Surrogate-model predictions

crystal & space group & system & theory & migration barrier [eV] \\
\hline
ZrO2 & P42/nmc & Ti migration by the interstitial mechanism, tetragonal, charge +4 & ML-predicted r2SCAN meta-GGA & 2.51 \\